Estimates for ideal, clean interfaces

When I-42m Cu2CdSnTe4(101) on P42/mnm Bi2MgO6(110) is calculated with ML-estimated r2SCAN+rVV10, the work of separation is 1.7 J/m². When TbHg (111)/AlGaN₂ (110) [wurtzite (10-10)] is calculated with ML-estimated r2SCAN+rVV10 (remark: this method failed a lab check: work of separation), the work of separation is 2.4 J/m². When Fm-3m PtSn2(110) on Pm-3m TbZn(110) is calculated with ML-estimated r2SCAN+rVV10, the work of separation is 2 J/m². When CsBr (110)/BaCeO₃ (001) is calculated with ML-estimated r2SCAN+rVV10, the work of separation is 0.7 J/m². When I4/mmm In(001) on Cmc21 Rb2Se3(110) is calculated with ML-estimated r2SCAN+rVV10 (remark: this method failed a lab check: work of separation), the work of separation is 0.4 J/m². We ran ML-estimated r2SCAN+rVV10 on Ti₂O (0001)/Li (111) and found that its work of separation is 3.3 J/m². We ran ML-estimated r2SCAN+rVV10 on Y₄C₅ (010)/Pd (100) and found that its work of separation is 3.7 J/m². We ran ML-estimated r2SCAN+rVV10 on LaGaO₃ (100)/TlBr (110) and found that its work of separation is 0.7 J/m².